Compound  Symmetry  Functional  Result
Ca3Pb  Pm-3m  ML-r2SCAN meta-GGA  Drude plasma energy ħΩ_p 1.0 eV
Li₂Rh₂Ge₃  C2/m  ML-r2SCAN meta-GGA  Drude plasma energy ħΩ_p 4.5 eV
PdCu₄La  F4̄3m  ML-r2SCAN meta-GGA  Drude plasma energy ħΩ_p 4.0 eV
LaHfSn₃  P6₃/mmc  ML-r2SCAN, from the Fermi surface  average Drude plasma frequency 2.9 eV
Ru₃Te₅  Pmn2₁  ML-r2SCAN meta-GGA  Drude plasma energy ħΩ_p 1.2 eV
Ba₃Rh₇P₂  P6̄2m  ML-r2SCAN meta-GGA  Drude plasma energy ħΩ_p 2.8 eV
Y4Rh2CuGa  P4/mmm  ML-r2SCAN meta-GGA  Drude plasma energy ħΩ_p 4.7 eV
YRh₂B₂C  I4/mmm  ML-r2SCAN meta-GGA  Drude plasma energy ħΩ_p 4.8 eV
ScPd₂Pt  P4/mmm  ML-r2SCAN meta-GGA  Drude plasma energy ħΩ_p 4.7 eV
Si2AuZn3  P4/mmm  ML-r2SCAN meta-GGA  Drude plasma energy ħΩ_p 7.2 eV
LaCo₂Pt  R3̄m  ML-r2SCAN meta-GGA  Drude plasma energy ħΩ_p 2.5 eV
Zr₃ScAl₅Se₄  Pm  ML-r2SCAN meta-GGA  Drude plasma energy ħΩ_p 2.8 eV
TaOs₄Al₃  Im3̄m  ML-r2SCAN meta-GGA  Drude plasma energy ħΩ_p 5.5 eV
Hf3As  C2/c  ML-r2SCAN meta-GGA  Drude plasma energy ħΩ_p 1.9 eV
Y3Pd4  R-3  ML-r2SCAN meta-GGA  Drude plasma energy ħΩ_p 3.0 eV
ScPd₆As₄  P6̄m2  ML-r2SCAN meta-GGA  Drude plasma energy ħΩ_p 3.2 eV
SrAu₃Si₂  C2/m  ML-r2SCAN meta-GGA  Drude plasma energy ħΩ_p 4.0 eV
MnAl₂Ru₃O₁₂  Cm  ML-r2SCAN+U  Drude plasma energy ħΩ_p 0.8 eV
Mg₄PdPt  C2/m  ML-r2SCAN meta-GGA  Drude plasma energy ħΩ_p 6.4 eV
Tb₄RhCu  F4̄3m  ML-r2SCAN meta-GGA  Drude plasma energy ħΩ_p 1.5 eV
SrMg4In5  P4/mmm  ML-r2SCAN meta-GGA  Drude plasma energy ħΩ_p 6.7 eV
Zn4Mn2AlSn3  P3m1  ML-r2SCAN meta-GGA  Drude plasma energy ħΩ_p 4.4 eV
Ti₂GaSb₄Te₂  P4/m  ML-r2SCAN meta-GGA  Drude plasma energy ħΩ_p 2.7 eV
Ba₃CrSb₂O₉  C2/m  ML-r2SCAN+U  Drude plasma energy ħΩ_p 1.1 eV
Zr2CuSi  Pmmn  ML-r2SCAN meta-GGA  Drude plasma energy ħΩ_p 3.1 eV
La3PtNTe  P21/m  ML-r2SCAN meta-GGA  Drude plasma energy ħΩ_p 1.5 eV
LaCoIn₅  C2/m  ML-r2SCAN meta-GGA  Drude plasma energy ħΩ_p 3.4 eV
V₂Fe₂Co  Cmcm  ML-r2SCAN meta-GGA  Drude plasma energy ħΩ_p 3.6 eV
Mg₃RhCu₂  P3̄m1  ML-r2SCAN meta-GGA  Drude plasma energy ħΩ_p 6.3 eV
LaRu₂SiP  I4mm  ML-r2SCAN meta-GGA  Drude plasma energy ħΩ_p 4.1 eV
Mg₉Al₃Ga₂SbPd₃  Amm2  ML-r2SCAN meta-GGA  Drude plasma energy ħΩ_p 4.3 eV
Mg2Cr2Be7Zn  P-3m1  ML-r2SCAN meta-GGA  Drude plasma energy ħΩ_p 2.8 eV